Ga$_4$ZnPt$_3$Y$_2$ in P$\bar{4}$m2 was studied in ML-r²SCAN, where its states at the Fermi level equals 0.498 per eV per atom.